# Surrogate-model predictions for real and hypothetical materials (not calculations)

We ran ML-r2SCAN meta-GGA on BiGaF6 [R-3] and found that its hole density of states mass is 4.5 m_e.
We ran ML-r2SCAN meta-GGA on Zr<sub>2</sub>ON<sub>2</sub> [I4/mmm] and found that its hole density of states mass is 2.55 m_e.
When (NbH<sub>4</sub>)<sub>2</sub>MgF<sub>4</sub> [P2<sub>1</sub>/c] is calculated with ML-r2SCAN+rVV10, the hole density of states mass is 5.9 m_e.
When NaTlZrBr6 [C2] is calculated with ML-r2SCAN+rVV10, the hole density of states mass is 1.44 m_e.
We ran ML-r2SCAN meta-GGA on CaMg<sub>3</sub>Sn<sub>4</sub>O<sub>12</sub> [Im-3] and found that its hole density of states mass is 8.6 m_e.
We ran ML-r2SCAN+rVV10 on BaSb<sub>2</sub>S<sub>4</sub> [P2<sub>1</sub>/c] and found that its hole density of states mass is 2.44 m_e.
When LiLaSe2 [Cc] is calculated with ML-r2SCAN meta-GGA, the hole density of states mass is 1.98 m_e.
We ran ML-r2SCAN meta-GGA on Nb3AsV6O24 [R3] and found that its hole density of states mass is 7.7 m_e.
We ran ML-r2SCAN+rVV10 on SrWO<sub>3</sub>(SeO<sub>3</sub>) [R3] and found that its hole density of states mass is 10.0 m_e.
When BaCu(BO<sub>3</sub>)F [Cm] is calculated with ML-r2SCAN meta-GGA, the hole density of states mass is 6.6 m_e.
When Cs<sub>2</sub>NiSe<sub>2</sub> [Pna2<sub>1</sub>] is calculated with ML-r2SCAN+rVV10, the hole density of states mass is 4.6 m_e.
When Cs<sub>2</sub>RbBP<sub>2</sub> [C2/m] is calculated with ML-r2SCAN+rVV10, the hole density of states mass is 2.88 m_e.
When Tl3AcBi2S6 [C2/m] is calculated with ML-r2SCAN+rVV10, the hole density of states mass is 0.56 m_e.
When KPbF<sub>5</sub> [C2/c] is calculated with ML-r2SCAN meta-GGA, the hole density of states mass is 14.4 m_e.
When KAg(SN)<sub>2</sub> [C2/c] is calculated with ML-r2SCAN meta-GGA, the hole density of states mass is 2.82 m_e.
We ran ML-r2SCAN meta-GGA on Y<sub>2</sub>MnZnAs<sub>2</sub>O<sub>2</sub> [P-4m2] and found that its hole density of states mass is 2.65 m_e.
When Ca<sub>3</sub>Ni<sub>3</sub>PdO<sub>8</sub> [R-3m] is calculated with ML-r2SCAN+U, the hole density of states mass is 4.0 m_e.
We ran ML-r2SCAN+rVV10 on NaGaOS [Cmc2<sub>1</sub>] and found that its hole density of states mass is 2.48 m_e.
We ran ML-r2SCAN+rVV10 on Li<sub>2</sub>Mg<sub>3</sub>I<sub>8</sub> [C2/m] and found that its hole density of states mass is 3.09 m_e.
When Gd<sub>2</sub>Pd<sub>2</sub>O<sub>7</sub> pyrochlore is calculated with ML-r2SCAN+U, the hole density of states mass is 4.7 m_e.
We ran ML-r2SCAN meta-GGA on ZnGeAs2O6 [P-1] and found that its hole density of states mass is 5.3 m_e.
When Hg<sub>3</sub>Se<sub>2</sub>Cl<sub>2</sub> [I2<sub>1</sub>3] is calculated with ML-r2SCAN+rVV10, the hole density of states mass is 9.1 m_e.
We ran ML-r2SCAN+rVV10 on C18H14N2S4 [P-1] and found that its hole density of states mass is 6.0 m_e.
When Cs<sub>2</sub>MnBr<sub>6</sub> [Fm-3m] is calculated with ML-r2SCAN+U+rVV10, the hole density of states mass is 4.6 m_e.
We ran ML-r2SCAN meta-GGA on RbMg2H5 [C2] and found that its hole density of states mass is 2.37 m_e.
When LiPr<sub>2</sub>AlSi<sub>2</sub>GeS<sub>11</sub> [I-4] is calculated with ML-r2SCAN meta-GGA, the hole density of states mass is 3.22 m_e.
We ran ML-r2SCAN+U on BaPbCoF7 [P2/c] and found that its hole density of states mass is 9.9 m_e.
When Co5O4(SeO3)2Cl3 [C2/m] is calculated with ML-r2SCAN meta-GGA, the hole density of states mass is 6.9 m_e.
When AgAlO<sub>2</sub> [R-3m] is calculated with ML-r2SCAN meta-GGA, the hole density of states mass is 5.5 m_e.
When CsAcMo<sub>2</sub>O<sub>8</sub> [C2] is calculated with ML-r2SCAN meta-GGA, the hole density of states mass is 8.2 m_e.
We ran ML-r2SCAN meta-GGA on Mg<sub>2</sub>PaPuO<sub>8</sub> [Cmmm] and found that its hole density of states mass is 2.92 m_e.
When Mn2SnBi4As2Se8 [P42/m] is calculated with ML-r2SCAN meta-GGA, the hole density of states mass is 2.50 m_e.